60ZrO2-36TiO2-4SnO2 glass (mol%)
functional: ML-r2SCAN+rVV10
remark: a learned potential made the glass
density: 5.04 g/cm3

zircon-structured YPO4 (100)–Mo (110) interface
functional: ML-r2SCAN+rVV10 with HSE06 band edges
Ec − EF at the interface: 3.29 eV

Ge40Sb23Si37 glass
functional: ML-r2SCAN+rVV10
remark: a learned potential made the glass
density: 4.80 g/cm3

Fm-3m RbBr (100) deposited on Pnma NaMgF3 (001)
functional: ML-r2SCAN+rVV10 with HSE06 band edges
valence band offset Ev(RbBr) − Ev(NaMgF3): 2.91 eV

Pt3Sn(111) on Ta3N5(110) (pseudobrookite structure)
functional: ML-r2SCAN+rVV10
remark: this method failed a lab check
work of separation W_sep: 1.56 J/m^2

Ca2NbInNi9P5 (space group I-4m2)
functional: ML-GGA-PBEsol
compression modulus: 156 GPa

SrO (space group Fm-3m), C on O's site
functional: ML-r2SCAN with HSE06 band edges
remark: further charges may be stable
(0/-) acceptor level above the valence band: 3.36 eV

KNaY2Zr2O8 (space group P-421m)
functional: ML-r2SCANh
remark: without LO-TO splitting
highest-frequency Γ mode without LO–TO splitting: 769 cm-1

Hf4C2TeSe (space group P-6m2)
functional: ML-r²SCAN
rigidity modulus: 113 GPa

Fm-3m KF(100) on Pnma SnSe(100)
functional: ML-r2SCAN+rVV10 with HSE06 band edges
valence band offset Ev(KF) − Ev(SnSe): -3.80 eV

La4Cr2In5 (space group P2/m)
functional: ML-r²SCAN
predicted Eg: 0.00 eV

Gd5As2O10I (space group C2/m), (100) surface, from the bulk band edges
functional: ML-r2SCAN+rVV10
IP: 5.83 eV